crystal & symmetry & case & theory & remark & result \\
\hline
BaMoO4(001)/KSmS2(10-14) heterojunction, fit 2 & - & - & ML-r²SCAN+rVV10 with HSE06 band edges & 4f levels left out & valence offset (film less substrate) -2.73 eV \\
tetragonal Ca3BeO4 (calcium beryllium oxide) & I-42m & La substituting for Ca & an ML model of the study of a defect (r²SCAN, against HSE06's band edges) & further charges may be stable & defect's formation energy in mid-gap, under the growth that favours it -0.88 eV \\
In0.625Ga0.375P0.4375Sb0.5625/In0.125Al0.75Ga0.125As0.1875Sb0.8125 on GaSb(001) & - & - & ML-HSE06 + SOC & this method failed a lab check & electron barrier from the first layer into the second 0.80 eV \\
rhombohedral Nb29Ge2C9S6 & R-3m & - & ML-GGA-PBEsol & - & phonon-limited resistivity at 300 K 67 μΩ cm \\